crystal; space group; case; method; remark; result
GeS4Sr2; P21; temperature: 300; ML-r²SCAN; -; isotopically pure average lattice thermal conductivity at 300 K (r2SCAN, BTE) 0.7 W/(m K)
film of Rh(001) on LaAlO3(10−10) (rhombohedral perovskite structure); -; -; ML-r2SCAN+rVV10 with HSE06 band edges; -; φ_Bn 2.4 eV
O3Se3Sr4Zn2; P4/nmm; -; ML-r²SCAN; -; ΔE_f -2.2 eV per atom
O4PdTc; I41md; (100)-oriented surface; ML-r²SCAN; -; surface energy σ 0.9 J/m^2
Al0.375Ga0.625As0.0625Sb0.9375/In0.4375Al0.5625As0.8125P0.1875 interface on InAs0.4375P0.5625(110); -; -; ML-HSE06 + spin-orbit coupling; this method failed a lab check; VBM of the first layer relative to the second layer 0.9 eV
CdTe2Zn; I-42d; antimony dopant on a tellurium site, in the growth that favours it most; ML-r2SCAN+rVV10 with HSE06 band edges; further charges may be stable; defect formation energy E^f for a mid-gap Fermi level 0.5 eV
monolayer TiS3 on TaSe2; -; -; ML-r2SCAN+rVV10 with HSE06 band edges; this method failed a lab check; φ_Bn 0.8 eV
Co2MnS6Sn; R3c; -; ML-r²SCAN; -; ω_p 0.9 eV
LaZn/SiGe(110) metal-semiconductor junction; -; -; ML-r2SCAN with HSE06 band edges; this method failed a lab check; φ_Bn 0.7 eV
Ge–Si0.5Sm0.5O1.27N0.32 interface; -; -; ML-r2SCAN with hybrid band edges; "a learned potential made the glass; this method failed a lab check; 4f levels left out"; electron tunneling barrier 2.9 eV
BaGaSb3; Cc; -; ML-r2SCAN and r2SCAN+rVV10; -; ε_∞ 16
bilayer MnSb2F12; -; -; ML-r2SCAN+rVV10; this method failed a lab check; reversible work of separation per unit interface area 0.28 J/m^2
Br2Cl9Cs5K2S4Ta2; P-1; -; ML-r2SCAN+rVV10; -; compression modulus 16 GPa
La2SnTe; Cmcm; (010)-oriented surface; an ML model of the study of adsorption in HSE06 (starting from r2SCAN+rVV10's structures); -; CO adsorption energy (HSE06) -0.8 eV
hafnium metal (Hf); P63/mmc; isolated Ag solute atom; ML-r²SCAN; -; enthalpy of solution from the pure element 0.4 eV
La6Mg2NO; Fm-3m; -; ML-HSE; -; estimated energy band gap 0.0 eV